Estimated by a model fitted to DFT

rhombohedral LaAlO3 (R-3c), Ca on La's site next to interstitial Mn | estimated HSE06 hybrid DFT | binding energy (positive if they attract) (Fermi level at the valence band's top): 0.95 eV
α-quartz SiO2, nearest-neighbor Te_O–Zr_Si pair | ML-predicted HSE06 hybrid DFT (remark: shallow levels aren't counted) | transition level below conduction band (+1/0): 5.25 eV
rutile GeO2 (P4_2/mnm, tetragonal), Mn hopping between interstitial positions, charge state +3 | estimated r2SCAN meta-GGA | migration barrier: 0.87 eV
BeO (P63mc), C migration by the interstitial mechanism, wurtzite, charge +4 | surrogate HSE06 hybrid DFT | migration barrier: 2.39 eV